Output of a DFT surrogate for materials that may not exist

Within ML-r²SCAN, MgZn3S4 [P-43m] is found to have a largest gap in the vibrational density of states (VDOS) of 39 1/cm. rhombohedral MoMgCa<sub>2</sub>O<sub>6</sub> [R3] was studied in ML-r²SCAN, where its largest gap in the vibrational density of states (VDOS) equals 74 1/cm. Within ML-r²SCAN, monoclinic Cu<sub>4</sub>Al<sub>8</sub>Ca<sub>3</sub>C<sub>5</sub> [C2/m] is found to have a largest gap in the vibrational density of states (VDOS) of 108 1/cm. Within ML-r²SCAN, hexagonal AlMnIn<sub>3</sub>S<sub>7</sub> [P6<sub>3</sub>] is found to have a largest gap in the vibrational density of states (VDOS) of 52 1/cm.